{"compound": "Ca1 H6 Sc1 Tl1", "space_group": "P-31c, No. 163", "method": "ML-r²SCAN+rVV10", "electron effective mass [m0]": 0.69}
{"compound": "bilayer Cr3Te4", "method": "ML-r²SCAN+rVV10", "remark": "this method failed a lab check", "ideal work of separation [J m-2]": 0.390}
{"compound": "TiO2-terminated BaTiO3(001)/Y(0001) interface", "method": "ML-r²SCAN+rVV10", "remark": "this method failed a lab check", "work of separation W_sep [J m-2]": 3.25}
{"compound": "trirutile Fe2TeO6 (201) surface", "method": "ML-r²SCAN+U", "E_surf [J m-2]": 1.24}
{"compound": "Ir1 O6 Pt1 Sr1", "space_group": "P312, No. 149", "method": "ML-HSE06 hybrid DFT", "electronic contribution to the dielectric constant": 6.80}
{"compound": "Bi2 Ga1 Se4", "space_group": "Pna21, No. 33", "method": "ML-r²SCAN+U", "G-modulus [GPa]": 11.1}
{"compound": "Y2Pd3Ga5", "space_group": "Ibam", "method": "ML-r2SCAN meta-GGA", "predicted energy band gap [eV]": 0.00}
{"compound": "F1 Ga1 Na1 O4 Sb1", "space_group": "C2/c, No. 15", "method": "ML-r2SCAN meta-GGA", "hole effective mass [m0]": 4.1}